Estimated by a model fitted to DFT

{"formula": "P42/mnm MnF2(100) on I4/mmm Cs2HgO2(001)", "xc": "surrogate r2SCAN+rVV10", "work of separation (WoS) [J m-2]": 0.29}
{"formula": "monoclinic Ga2O3(100)/orthorhombic Li2PdO2(001) interface", "xc": "surrogate r2SCAN+rVV10", "work of separation (WoS) [J m-2]": 1.09}
{"formula": "rhombohedral AlF3(01-12)/cubic Ge(111) interface", "xc": "surrogate r2SCAN+rVV10", "work of separation (WoS) [J m-2]": 0.63}
{"formula": "orthorhombic MoP2(111)/trigonal AgScSe2(10-10) interface", "xc": "surrogate r2SCAN+rVV10", "remark": "this method failed a lab check: work of separation", "work of separation (WoS) [J m-2]": 0.99}